Approximate values from a learned model for possibly hypothetical materials

ML-r2SCAN meta-GGA run on Al5As3S3 (space group Pmm2) finished: ionic dielectric constant = 2.45